Calculated results with some random noise added

{"formula": "SiGe, ordered as zinc blende (the real alloy is random)", "case": "Au atom at an interstitial site with charge +1", "xc": "approximate r2SCAN", "activation energy for migration (in all three dimensions) [eV]": 0.15}
{"formula": "cubic BN", "case": "interstitial Na atom in the +1 charge state", "xc": "approximate r2SCAN", "migration barrier (in all three dimensions) [eV]": 1.82}
{"formula": "AlAs", "sg": "F-43m", "case": "Br migration by the interstitial mechanism, zinc-blende, charge +1", "xc": "approximate HSE06", "migration barrier (in all three dimensions) [eV]": 0.86}
{"formula": "HfO2", "sg": "P21/c", "case": "F migration by the vacancy mechanism, monoclinic, on O's site, paired with a vacancy of O, charge +1", "xc": "approximate HSE06", "kinetic barrier to long-range diffusion (within the (1 0 0) plane) [eV]": 3.5}
{"formula": "HfZrO4", "case": "interstitial He [0], ordered ferroelectric", "xc": "approximate r2SCAN", "migration barrier (within the (0 1 0) plane) [eV]": 1.59}
{"formula": "ZnO", "sg": "P63mc", "case": "Na in interstitial configuration in charge state +1, wurtzite", "xc": "approximate r2SCAN", "migration barrier (within the (0 0 1) plane) [eV]": 1.34}
{"formula": "ZrN", "case": "Re_Zr–V_Zr pair, rock-salt", "xc": "approximate r2SCAN", "remark": "The lowest form has the vacancy as far from the guest as the definition allows, so they may repel, and be kept together only by the definition", "kinetic barrier to long-range diffusion (in all three dimensions) [eV]": 3.53}
{"formula": "Ta", "sg": "Im-3m", "case": "Mo_Ta + V_Ta complex, bcc", "xc": "approximate r2SCAN", "rate-limiting migration barrier (in all three dimensions) [eV]": 1.4}
{"formula": "zinc-blende InP", "case": "N interstitial with charge +1, unpaired electrons: 2", "xc": "approximate HSE06", "remark": "If the spin changes on the way, to 0 unpaired electrons, the barrier in r2SCAN could be as low as 1.08 eV; If the spin changes on the way, to 0 unpaired electrons, the barrier in HSE06 could be as low as 1.18 eV", "migration barrier (in all three dimensions) [eV]": 2.03}
{"formula": "SiC", "sg": "F-43m", "case": "S migration by the vacancy mechanism, 3C, on Si's site, paired with a vacancy of Si, charge +1, unpaired electrons: 1", "xc": "approximate HSE06", "activation energy for migration (in all three dimensions) [eV]": 5.86}
{"formula": "CaF2", "sg": "Fm-3m", "case": "interstitial Ge diffusion, fluorite-type, charge +2", "xc": "approximate r2SCAN", "remark": "r2SCAN's barrier changed by -0.34 eV from the smaller supercell to the larger, so it may not be converged in the cell's size", "long-range migration barrier (in all three dimensions) [eV]": 1.81}
{"formula": "AlN", "sg": "P63mc", "case": "Sc migration by the vacancy mechanism, wurtzite, on Al's site, paired with a vacancy of Al, charge -3", "xc": "approximate r2SCAN", "migration energy (within the (0 0 1) plane) [eV]": 1.98}
{"formula": "ZnSe", "sg": "F-43m", "case": "Cl atom at an interstitial site carrying total charge +1, zinc-blende", "xc": "approximate r2SCAN", "hopping barrier for long-range diffusion (in all three dimensions) [eV]": 0.63}
{"formula": "Pt", "sg": "Fm-3m", "case": "interstitial He diffusion, fcc", "xc": "approximate r2SCAN", "activation energy for migration (in all three dimensions) [eV]": 0.42}
{"formula": "Si2N2O", "case": "mobile interstitial Cl in the -1 charge state, orthorhombic", "xc": "approximate r2SCAN", "migration barrier (along [0 0 1]) [eV]": 1.07}
{"formula": "La2O3", "case": "Hf atom at an interstitial site in the +4 charge state, hexagonal", "xc": "approximate r2SCAN", "rate-limiting migration barrier (within the (0 0 1) plane) [eV]": 1.4}
{"formula": "ZrO2", "sg": "P21/c", "case": "migration of interstitial Cu, monoclinic, charge +1", "xc": "approximate HSE06", "diffusion barrier (within the (1 0 0) plane) [eV]": 1.85}
{"formula": "bulk 2H-MoS2", "case": "interstitial In atom in the +1 charge state", "xc": "approximate HSE06", "remark": "r2SCAN's barrier changed by -0.25 eV from the smaller supercell to the larger, so it may not be converged in the cell's size", "migration barrier (within the (0 0 1) plane) [eV]": 1.17}
{"formula": "GaAs", "case": "interstitial Al in the +3 charge state, zinc-blende", "xc": "approximate r2SCAN", "rate-limiting migration barrier (in all three dimensions) [eV]": 0.91}
{"formula": "GaN", "sg": "P63mc", "case": "Ga-site Fe with an adjacent Ga vacancy carrying total charge -3, wurtzite, unpaired electrons: 5", "xc": "approximate r2SCAN", "migration enthalpy (within the (0 0 1) plane) [eV]": 2.33}
{"formula": "In2O3", "case": "+4 state of W in interstitial configuration, bixbyite", "xc": "approximate r2SCAN", "remark": "In r2SCAN a form with the displaced host atom further from the guest, or the host further rearranged, lies up to 1.2 eV below the lowest compact form; If the spin changes on the way, to 2 unpaired electrons, the barrier in r2SCAN could be as low as 1.58 eV; If the spin changes on the way, to 2 unpaired electrons, the barrier in HSE06 could be as low as 1.50 eV", "hopping barrier for long-range diffusion (in all three dimensions) [eV]": 1.78}
{"formula": "rutile GeO2", "case": "vacancy-mediated Ga_Ge (V_Ge partner) carrying total charge -5", "xc": "approximate r2SCAN", "remark": "The guest and the vacancy have formal charges of one sign, so they may repel, and be kept together only by the definition", "energy barrier for diffusion (excluding formation) (along [1 -1 0]) [eV]": 2.7}
{"formula": "ZnS", "case": "Cu on interstitial sites with charge +1, zinc-blende", "xc": "approximate HSE06", "migration enthalpy (in all three dimensions) [eV]": 0.16}
{"formula": "α-Al2O3", "case": "Mo in interstitial configuration with charge +2, unpaired electrons: 2", "xc": "approximate HSE06", "remark": "1 of the search's elastic bands or relaxations gave no result, which could hide a lower path", "migration enthalpy (along [0 0 1]) [eV]": 3.64}